Estimates, from a fitted model

Columns: ML-estimated band gap [eV]; ML-estimated volume modulus [GPa]; ML-estimated average atomic volume [Å³/atom]; ML-estimated coefficient of thermal conductivity [W/(m K)]; ML-estimated Debye θ [kelvin]
SrMg₂Bi₂ | 0.44 36.5 31.6 3.8 225
Na₂Cd₀.₉₉Hg₀.₀₁Te₂ | 2.10 22.6 30.8 0.71 160
Cs₂Sn₃Se₄ (Fmmm) | 1.64 16.5 35.0 0.67 133
RbHo₂S₄ | 2.57 52 26.3 1.7 246
Pd0.95Rh0.05S2 | 0.80 41.8 19.09 29 253
K₃Sb₂Cl₉ | 2.87 15.2 30.7 0.56 180
CaMg₁.₈Zn₀.₂Sb₂ | 1.08 41.0 27.8 2.6 280
Na₂B₆PtO₁₂ | 2.64 54 10.58 3.6 453
K₂Pr₂Ti₃Te₁₀ | 0.18 26.8 31.6 0.53 158
SrReH₉ | 3.73 26.5 9.66 2.2 317
ZnMnP₂O₇ | 5.41 87 11.28 2.3 496
KCd₄Ga₅S₁₂ | 2.94 38.0 23.4 1.7 244
CsSn₀.₄Ge₀.₆Br₃ (R3m) | 2.15 15.9 37.0 0.42 139
SbSCl | 2.27 24.3 25.1 1.2 186
Cu₀.₀₈Ag₀.₉₂InS₂ | 1.83 54 23.9 1.3 212
Pb₀.₈₆Mn₀.₁₄O₂ | 1.69 154 13.24 5.0 310
Mg0.4Zn0.6WO4 | 3.96 158 11.09 2.9 397
ScH₂ClO₂ | 5.82 36.1 12.97 3.5 382
Mo₃I₇ | 1.89 14.2 34.8 1.2 110
CsTbSe4 | 1.69 33.4 30.5 0.8 184
NiAg₂PtO₄ | 1.35 141 12.18 3.7 255
CoPO | 0.86 189 11.01 15 638
YGaSr2Te5 | 1.16 34.0 32.8 0.75 186
CoBiSe (Pnma) | 0.15 90 19.76 2.5 256
BiSbN₂O (Imma) | 1.39 71 16.24 2.5 250
Yb2Ru1.8Pt0.2O7 | 0.86 204 11.54 3.8 444
GaTcSeCl₅ | 1.79 16.3 25.8 1.3 180
Al₅Si₃N | 0.96 98 16.42 8 527
Sr2SnSe2S2 | 2.19 36.7 28.1 1.0 217
CrSbS₄ | 1.01 37.0 20.5 2.4 268
Zr₀.₀₄Hf₀.₉₆Se₂ | 1.18 35.9 24.9 4.8 193
HoCd₄B₃O₁₀ | 3.73 124 11.83 2.2 371